ML-r²SCAN+rVV10 predicts that monolayer TiS3 on Os(10-10) has a unrelaxed work of separation of 4.1 J/m².